Properties predicted by machine learning (not simulated directly):

We ran ML-r2SCAN on Ba7Hg10 (R-3m) and found that its longitudinal speed of sound is 2.17 km s⁻¹.
When MgPd5In2 (I4/mmm) is calculated with ML-r2SCAN, the longitudinal speed of sound is 4.48 km s⁻¹.
We ran ML-r2SCAN on ZrAlAu (P4/nmm) and found that its longitudinal speed of sound is 4.72 km s⁻¹.
When TlCaVO4 (P212121) is calculated with ML-r2SCAN, the longitudinal speed of sound is 4.25 km s⁻¹.
When ZrAu4 (Pnma) is calculated with ML-r2SCAN, the longitudinal speed of sound is 3.66 km s⁻¹.
We ran ML-r2SCAN on Ca2Pt6In3 (P-62m) and found that its longitudinal speed of sound is 3.68 km s⁻¹.
We ran ML-r2SCAN on Hf2Se3 (Cc) and found that its longitudinal speed of sound is 3.91 km s⁻¹.
When Sr2Hf4Al9Zn5In (P-6m2) is calculated with ML-r2SCAN, the longitudinal speed of sound is 5.01 km s⁻¹.